Estimates, from a fitted model

# ML-estimated atomic volume [Å³]
Rb2NiV4H8Se16 21.8
LiRh2P4O10F4 13.24
K2HSe2CO7 14.75
GaZnAg3C2F5 14.67
Ca2Cu(VO4)2 13.15
Li2KI3 33.1
Cs2GeSe2 37.7
SrTl2PO11 16.30